crystal & functional & remark & work of separation [J/m²] \\
\hline
Ta-terminated Ta₂B(001)–Hf(0001) interface & ML-r2SCAN+rVV10 & this method failed a lab check & 4.30 \\
quartz-structured SiO₂(0001)–Cu(111) interface & ML-r2SCAN+rVV10 & this method failed a lab check & 0.32 \\
MgAl₂O₄(001)–CuZn(110) interface & ML-r2SCAN+rVV10 & this method failed a lab check & 0.58 \\
V₂C(111)–Mo(110) interface & ML-r2SCAN+rVV10 & this method failed a lab check & 4.48 \\
MgCO₃(101̄4)–CuZn(110) interface & ML-r2SCAN+rVV10 & this method failed a lab check & 0.40 \\
Si-terminated Mo₅Si₃(110)–AgMg(110) interface & ML-r2SCAN+rVV10 & this method failed a lab check & 2.09 \\
CaF₂(110)–NiAl(110) interface & ML-r2SCAN+rVV10 & this method failed a lab check & 0.61 \\
MgTiO₃(0001)–Zn(0001) interface & ML-r2SCAN+rVV10 & this method failed a lab check & 0.68 \\